According to ML-r²SCAN, the Rh host with Hg solute at T = 750 K has an intergranular segregation free energy of -0.7 eV. According to ML-r²SCAN, H in an hcp Co matrix (T = 550 K) has an intergranular segregation free energy of -0.2 eV.